ML estimates for materials that may not exist.

ML-r²SCAN predicts that the (010) surface of CaYPtAu (Amm2) has a work function of 3.03 eV.